Please note that all values here are machine-learned estimates of the indicated method's results, not actual calculations or measurements. Some random noise has been added.

Entry for the Pt_i defect at the plane of contact between Sr5Ge3 (relaxed from COD 8101451) and Si(110) (remark: an idealized interface): ML-predicted r2SCAN solute segregation energy (energy with the dopant at its preferred interface site less that with it in the semiconductor) = about -2.5 eV.
Entry for a single vacancy with a single Ga atom replacing C as its nearest neighbour in C: ML-predicted HSE06 neutral-state binding energy = 6.1 eV.
In the case of the defect in Ge (Fd-3m) made by adding an extra B atom between lattice sites to the vacancy-centred In2V cluster (remark: all defects neutral), the stepwise interstitial binding energy from ML-predicted HSE06 is about 4.2 eV.
The ML-predicted r2SCAN work of separation for fluorite-type SrF2(110) covered first with 1.3e15 atoms/cm² of O and then with Pt(111) (remark: not checked against measurements) is 0.6 J/m2.
Checked the ML-predicted r2SCAN+rVV10 interfacial work of separation for Al(111)/AlN(10-10) (wurtzite structure) with 0.22 ML of B between film and substrate (remark: this method failed its lab check) and got 2.1 J/m2.
The short answer is that the ML-predicted r2SCAN segregation energy per dopant atom for the In_Ge substitutional defect at an interface site in the Gd3Si5 (AlB2 type with ordered vacancies)/Ge(111) stack (remark: an idealized interface) is about -1.0 eV.
Checked the ML-predicted r2SCAN interfacial segregation energy for O at an interstitial site at the junction of VSi2 (CrSi2 type) and Ge(110) (remark: an idealized interface) and got -1.7 eV.
For the defect-pair binding energy (all species neutral, positive for attraction) of the nearest-neighbour configuration of Fe at a site normally held by Ge and interstitial Pd in germanium, ML-predicted HSE06 yields about 1.4 eV.
For the dopant segregation energy (best interface site relative to the semiconductor interior, negative if the interface is preferred) of the Ag_i defect at the junction of CoSi2 and Si(111) (remark: an idealized interface), ML-predicted r2SCAN yields -0.58 eV.
Based on ML-predicted HSE06, the interstitial binding energy (relative to the existing neutral cluster and a distant neutral interstitial, positive if bound) for the defect in germanium made by adding an interstitial Cl atom to a vacancy decorated with four Si on adjacent substitutional sites is estimated at 2.58 eV.
At the ML-predicted HSE06 level, the pair stabilization energy (energy saved by combining two neutral defects into a neutral complex) for the O-on-Te substitution and an extra O atom between lattice sites in adjacent positions in the CdTe (F-43m) lattice is 0.56 eV.
Result for an extra Ta atom between lattice sites at an interface site in the Mo3Ge (A15)/Ge(110) stack (remark: an idealized interface), ML-predicted r2SCAN level, solute segregation energy (energy with the dopant at its preferred interface site less that with it in the semiconductor): -3.3 eV.
Note that the ML-predicted HSE06 interstitial-to-cluster binding energy for the dopant-decorated vacancy BiV in Si (Fd-3m) with the Cu interstitial attached (remark: all defects neutral) is 3.3 eV.
With the ML-predicted r2SCAN+rVV10 functional, the work of adhesion (energy per area to part the interface into relaxed surfaces, leaving the impurity where the energy is lower) for Ru(0001) bonded to Ta2C(01-12) (anti-CdI2 structure) with a sheet density of 6.6e14 O atoms per cm² in between (remark: this method has passed no lab check, and failed one on pairs that react) works out to about 3.0 J/m2.
The ML-predicted r2SCAN+rVV10 prediction for the relaxed separation energy per unit area of Li(110) bonded to TaN-ended ε-Fe2N-type Ta2N(-12-11) with Cl at 13.7 atoms per nm² in between (remark: this method has passed no lab check, and failed one on pairs that react) is about 0.35 J/m².
Based on ML-predicted HSE06, the complex binding energy (sum of the two neutral formation energies minus that of the neutral pair) for the F interstitial and the Mg-on-Si substitution side by side in SiGe, ordered as zinc blende (the real alloy is random) is estimated at 1.42 eV.
Property: relaxed interfacial work of separation; system: the Ti(0001)-on-TiB(210) (FeB structure) interface carrying C at an areal density of 7.7 nm^-2 (remark: this method has passed no lab check, and failed one on pairs that react); ML-predicted r2SCAN+rVV10 value: 4.3 J/m2.
For the relaxed work of separation for α-MoB-type WB(112) covered first with 11.7 C atoms per square nanometre and then with RuAl(110) (remark: not checked against measurements), the ML-predicted r2SCAN value is 2.7 J/m².
